(001) NaAl₃As₂Se₂ surface (space group P4̄m2) by ML-r2SCAN -> adsorption energy of H by r2SCAN 1.4 eV
(112̄1) Sr₂SnBiN surface (space group P3m1) by ML-RPBE -> adsorption energy of OH by RPBE -1.1 eV
(001) PdSn₃ surface (space group Cmcm) by an ML model of the study of adsorption in HSE06+D4 (starting from r2SCAN's structures) -> adsorption energy of CO by HSE06+D4 -0.5 eV
(110) Mg₃O₂F₂ surface (space group P2₁/c) by ML-r2SCAN -> adsorption energy of O by r2SCAN 2.3 eV
(100) titanium(IV) carbide surface (space group Fm3̄m) by ML-RPBE -> adsorption energy of O by RPBE 0.3 eV
(100) Hf₅Mn₃Al₁₀Pd₁₈ surface (space group I4/mcm) by ML-r2SCAN -> adsorption energy of COOH by r2SCAN -2.1 eV
(110) CoZnSi₄ surface (space group P4/mmm) by ML-r2SCAN -> adsorption energy of H by r2SCAN -0.3 eV
Cr5Ge3 (space group Pbam), (100) surface by ML-r2SCAN -> adsorption energy of CH3 by r2SCAN 0.3 eV
(010) Hf₃Ta₂B₆ surface (space group Cmmm) by ML-r2SCAN -> adsorption energy of H by r2SCAN -1.2 eV
(311) Ni₂CoS₄ surface (space group Fd3̄m) by ML-RPBE -> adsorption energy of CH3 by RPBE 0.7 eV
(120) Rh₄Ir surface (space group I4/m) by ML-r2SCAN -> adsorption energy of N by r2SCAN -0.7 eV
(211) Nd₄ScGa surface (space group Ibam) by ML-BEEF-vdW, on RPBE's structures -> adsorption energy of CO by BEEF-vdW -2.7 eV